Crystal; Method; Remark; Energy of formation [eV per atom]
amorphous Si88Sc12 oxynitride with 37% N; ML-r2SCAN; a learned potential made the glass; -2.2
Ge₃₄Si₁₂As₄₉S₅ glass; ML-r²SCAN+D3; a learned potential made the glass; 0.0
Mg₀.₈₇Sc₀.₁₃O₀.₅₇₈N₀.₃₂₅ glass; ML-r2SCAN; a learned potential made the glass; -2.0
Si₃₀Sb₃₀Te₄₀ glass (at.%); ML-r²SCAN+D3; a learned potential made the glass; 0.1
Ga₁₅Si₂₄Se₃₁S₃₀ glass; ML-r²SCAN+D3; a learned potential made the glass; -0.5
Ge₂₁Si₇Sb₃Te₁₅Se₅₄ glass; ML-r²SCAN+D3; a learned potential made the glass; -0.2
amorphous Ge16Si25S48Te11; ML-r²SCAN+D3; a learned potential made the glass; -0.4
As₃₇Te₆₃ glass; ML-r²SCAN+D3; a learned potential made the glass; 0.1
Si₀.₉₄Sr₀.₀₆O₁.₇₁₆N₀.₁₄₉ glass; ML-r2SCAN; a learned potential made the glass; -2.7
amorphous Si94Ta6 oxynitride with 36% N; ML-r2SCAN; a learned potential made the glass; -2.1
Si₂₇As₃₅Se₉S₂₉ glass; ML-r²SCAN+D3; a learned potential made the glass; -0.2
(La₂O₃)₀.₅₁(Al₂O₃)₀.₃₄(Ta₂O₅)₀.₁₅ glass; ML-r2SCAN; a learned potential made the glass; -3.4
Ge₅Si₁₂Te₈₃ glass; ML-r²SCAN+D3; a learned potential made the glass; 0.1
Ge₅As₂₂Sb₁₂Te₁₇S₄₄ glass; ML-r²SCAN+D3; a learned potential made the glass; -0.1
Si₃₀As₂₀Sb₉Te₃₁Se₁₀ glass; ML-r²SCAN+D3; a learned potential made the glass; 0.0
Si₂₃O₇₇ glass; ML-r²SCAN+D3; a learned potential made the glass; -2.8
amorphous La54Sb46 oxynitride with 12% N; ML-r2SCAN; a learned potential made the glass; -2.5
Si₁₈As₃₁Se₅₁ glass; ML-r²SCAN+D3; a learned potential made the glass; -0.2
amorphous Si59Mg25Al16 oxide; ML-r2SCAN; a learned potential made the glass; -2.9
amorphous Al67Sr18As15 oxide; ML-r2SCAN; a learned potential made the glass; -3.0
Ga₁₆Si₈₄ glass; ML-r²SCAN+D3; a learned potential made the glass; -0.5
Ge₅₃O₄₇ glass; ML-r²SCAN+D3; a learned potential made the glass; -0.9
As₂₃Sb₂₉Te₄₈ glass; ML-r²SCAN+D3; a learned potential made the glass; 0.1
(SiO₂)₀.₈₄(Y₂O₃)₀.₀₆₄(TiO₂)₀.₀₉₆ glass; ML-r2SCAN; a learned potential made the glass; -3.0